Approximate values: calculated results with some random noise added.

Question: For a Vac_N-Fe_Ga pair in wurtzite gallium nitride, what is the complex binding energy (neutral defects, energy released on pairing) in approximate HSE? Answer: 1.4 eV.
Checked the approximate HSE complex binding energy (neutral defects, energy released on pairing) for a H_i-P_Te pair in zinc blende ZnTe and got 2.68 eV.
For a Vac_Ga-Si_Ga pair in CuAu-type InGaAs2 (atomically ordered alloy) (remark: Si_Ga–v_Ga can rearrange into a lower defect; v_Ga can rearrange into a lower defect), the complex binding energy (neutral defects, energy released on pairing) at the approximate HSE level of theory is 0.91 eV.
The complex binding energy (neutral defects, energy released on pairing) obtained with approximate HSE for a H_i-As_Ga pair in zinc blende gallium arsenide is about 1.86 eV.
Approximate HSE | a Zr_Al-Ca_Al pair in α-alumina (R-3c) | complex binding energy (neutral defects, energy released on pairing) | 6.25 eV
Using approximate HSE, we find that the complex binding energy (neutral defects, energy released on pairing) for B on Si's site next to interstitial C in diamond cubic Si (Fd-3m) is about 2.53 eV.
The complex binding energy (neutral defects, energy released on pairing) obtained with approximate HSE for a Sn_In-N_O pair in InGaZnO4 (IGZO) (P2/m, atomically ordered alloy) is about 1.16 eV.
